C<sub>14</sub>H<sub>17</sub>N<sub>3</sub>O<sub>4</sub>S (#11) was studied in ML-r2SCAN+rVV10, where its effective mass (holes) equals 8.4 m₀.

the PbSnO<sub>3</sub>–KNb<sub>0.5</sub>Ta<sub>0.5</sub>O<sub>3</sub> heterointerface, (001) orientation, at the in-plane lattice constant of SrHf<sub>0.25</sub>Ti<sub>0.75</sub>O<sub>3</sub> was studied in an ML model of a dielectric-dependent hybrid + SOC (remark: this method failed a lab check), where its valence band lineup (PbSnO<sub>3</sub> measured from KTa<sub>0.5</sub>Nb<sub>0.5</sub>O<sub>3</sub>) equals 0.57 eV.

YTmW2I2O8 (R3m) was studied in ML-r²SCAN, where its effective mass (holes) equals 1.03 m₀.

Within ML-r2SCAN+rVV10, the PbBi<sub>2</sub>Te<sub>4</sub> homobilayer (remark: this method failed a lab check) is found to have a work of separation W<sub>sep</sub> of 0.307 J m-2.

Within ML-r2SCAN+rVV10, Rb<sub>2</sub>Si<sub>4</sub>O<sub>9</sub> (#189) is found to have a formation energy per atom of -2.88 eV per atom.

Within ML-r2SCAN+rVV10, a neutral S vacancy in SrCu2TeSeS (Cmc21) (S-rich) is found to have an E<sub>form</sub> of 2.00 eV.

Within ML-r2SCAN+rVV10 with HSE06 band edges, Fe(110) on scheelite-type HfGeO<sub>4</sub>(001) is found to have an n-type barrier height of 2.04 eV.

Within an ML model of a dielectric-dependent hybrid + SOC, the LaSc<sub>0.5</sub>Al<sub>0.5</sub>O<sub>3</sub>–NaSbO<sub>3</sub> heterointerface, (001) orientation, at the in-plane lattice constant of KTaO<sub>3</sub> (remark: this method failed a lab check) is found to have a valence band lineup (LaAl<sub>0.5</sub>Sc<sub>0.5</sub>O<sub>3</sub> measured from NaSbO<sub>3</sub>) of 0.49 eV.

Ta<sub>6</sub>Be<sub>4</sub>C<sub>5</sub> (#12) was studied in ML-r²SCAN, where its modulus of rigidity equals 199 GPa.

Within ML-HSE06, a Ba<sub>3</sub>BiSb(10-11) slab (#194) (from the bulk band edges) is found to have an ionisation energy of 2.75 eV.

Within ML-r2SCAN with HSE06 band edges, a Ti dopant on a Sr site in Sr<sub>3</sub>(BO<sub>3</sub>)P (#194) (remark: further charges may be stable) is found to have a trap level E<sub>t</sub> − E<sub>v</sub> (0/-) of 2.70 eV.

amorphous Al<sub>0.54</sub>B<sub>0.43</sub>Ti<sub>0.03</sub>O<sub>1.515</sub> was studied in ML-r2SCAN+rVV10 (remark: a learned potential made the glass), where its modulus of elasticity equals 100 GPa.

a SrLa<sub>5</sub>Se<sub>6</sub>(10-1) slab (#12) was studied in ML-r2SCAN+rVV10, where its vacuum work function equals 2.28 eV.

Si(110) with a ScB<sub>2</sub> overlayer was studied in ML-r²SCAN, where its γ<sub>int</sub> equals 1.21 J m-2.

Within ML-r2SCAN+rVV10, amorphous As<sub>2</sub>In<sub>3</sub>S<sub>4</sub>Se<sub>91</sub> (remark: a learned potential made the glass) is found to have a density ρ of 4.21 g/cc.

Within ML-r2SCAN with HSE06 band edges, antisite W on the La sublattice in LaWN<sub>3</sub> (lanthanum tungsten nitride) (#11) (remark: further charges may be stable) is found to have a trap level E<sub>t</sub> − E<sub>v</sub> (+/0) of 2.05 eV.

Within ML-HSE06, HfHCl<sub>3</sub> (#46) is found to have a predicted band gap of 4.96 eV.

the FeAl<sub>6</sub>(111) (Cmcm)/AlN(10-10) (P6<sub>3</sub>mc) interface, coincidence cell 2 was studied in ML-r2SCAN+rVV10 (remark: this method failed a lab check), where its W<sub>sep</sub> equals 2.12 J m-2.

Within ML-r²SCAN, PtW<sub>3</sub> (#71) is found to have an incompressibility of 322 GPa.

Within ML-r2SCAN+rVV10, CaLaZn<sub>6</sub>CuAu (#63) is found to have an incompressibility of 80 GPa.

amorphous Ga2Ti2O7 on GaSb was studied in ML-r2SCAN with hybrid band edges (remark: a learned potential made the glass; this method failed a lab check), where its conduction band lineup (Ga<sub>2</sub>Ti<sub>2</sub>O<sub>7</sub> measured from GaSb) equals 1.07 eV.

Within ML-r²SCAN, Hf<sub>3</sub>VC<sub>3</sub>N (#214) is found to have a formation energy per atom of -1.16 eV per atom.

amorphous Ag<sub>16</sub>Ge<sub>7</sub>Se<sub>20</sub>Te<sub>57</sub> was studied in ML-r2SCAN+rVV10 (remark: a learned potential made the glass), where its modulus of elasticity equals 26.4 GPa.

Within ML-r²SCAN, K<sub>2</sub>ZnBr<sub>4</sub> (potassium tetrabromozincate) (#227) is found to have a static relative permittivity of 5.84.

amorphous Co<sub>26</sub>Nb<sub>58</sub>P<sub>16</sub> was studied in ML-r²SCAN (remark: a learned potential made the glass), where its density ρ equals 8.08 g/cc.

HfTiCu<sub>2</sub> (#59) was studied in ML-r²SCAN, where its predicted band gap equals 0.00 eV.

amorphous B<sub>0.44</sub>Si<sub>0.32</sub>Na<sub>0.24</sub>O<sub>1.42</sub> was studied in ML-r2SCAN+rVV10 (remark: a learned potential made the glass), where its density ρ equals 2.15 g/cc.

Ba<sub>3</sub>CrNb<sub>2</sub>O<sub>9</sub> (#164) was studied in ML-HSE06, where its predicted band gap equals 0.00 eV.

Hf<sub>5</sub>PtCo<sub>2</sub> (#140) was studied in ML-r²SCAN, where its modulus of rigidity equals 26.4 GPa.

Within ML-r2SCAN+rVV10, Mg2HgTeO2 (Cmc21) is found to have an average lattice thermal conductivity κ<sub>L</sub> at 300 K without isotope scattering (Boltzmann transport equation, r2SCAN) of 2.31 W/m-K.

Within ML-r²SCAN, Al alloyed with W (T = 900 K) is found to have a ΔG<sub>seg</sub> at grain boundaries of -0.34 eV.

Within ML-r²SCAN, Y4RhPd3 (P4/mmm) is found to have a modulus of rigidity of 32.9 GPa.